Machine-learning estimates, not calculations

ML-estimated HSE06 predicts that the K_Ga-Si_Ga complex in β-Ga2O3 [C2/m] has a binding energy of the 0 complex of 0.82 eV. ML-predicted HSE06 predicts that the nearest-neighbour configuration of the Be-on-Hf substitution and N at a site normally held by O in monoclinic HfO2 [P21/c] has an energy gain upon Be_Hf(-1) + N_O(+2) → Be_Hf–N_O(+1) of 3.74 eV. estimated HSE06 predicts that a Co atom at an interstitial site beside P on the Si site in diamond cubic Si [Fd-3m] (remark: shallow levels aren't counted) has a +1/0 charge-state transition energy above the VBM of 0.85 eV. surrogate HSE06 predicts that the Si vacancy adjacent to one F atom in an interstitial position in quartz (SiO2) [P3221] has a E_B (neutral) of 2.23 eV. ML-estimated HSE06 predicts that an extra Fe atom between lattice sites and the As monovacancy side by side in zinc-blende GaAs has a charge-conserving binding energy for v_As(+1) + Fe_i(0) → v_As–Fe_i(+1) of 1.17 eV. ML-estimated r2SCAN gives Ge interstitial in the +2 charge state in θ-Al2O3 a diffusion barrier of 0.9 eV. ML-HSE06 gives the 1NN complex of the K_i defect with the P-on-N substitution in wurtzite GaN a binding energy of the complex formed via P_N(0) + K_i(+1) → P_N–K_i(+1) of 0.18 eV. ML-HSE06 predicts that a nearest-neighbor pair of substitutional Si on the O sublattice and S in place of one O atom in HfZrO4 [Pc] (an ordered alloy) has an equilibrium binding energy at the host's own trapped hole's level of -4.6 eV. ML-predicted HSE06 predicts that the +3 state of the Lu interstitial in 3C-SiC has a rate-limiting migration barrier of 2.33 eV. ML-HSE06 predicts that an iron interstitial beside tantalum on the zirconium site in monoclinic ZrO2 has a binding energy associated with Ta_Zr(0) + Fe_i(-1) → Ta_Zr–Fe_i(-1) of 0.43 eV. ML-HSE06 gives the As_O-V_O pair with charge +1 in TiO2 [P42/mnm] (rutile) a long-range migration barrier of 1.83 eV. ML-predicted HSE06 predicts that a complex of the In vacancy and interstitial Na in CuAu-type InGaAs2 (an ordered alloy) has a binding energy (Fermi level at the conduction band's bottom) of 1.03 eV. surrogate HSE06 predicts that a single Si atom replacing Ti and the V_Ti defect on neighbouring sites in antiferrodistortive SrTiO3 has a binding energy of the pair in charge state 0 of 0.22 eV.